Surrogate-model predictions

| crystal | theory | work of separation per unit area [J/m²] |
|---|---|---|
| NdAlO3 (0001)/cubic HfO2 (111) interface | ML-predicted r2SCAN+rVV10 | 1.34 |
| NbB (111)/Sc3InN (110) interface | ML-predicted r2SCAN+rVV10 | 2.79 |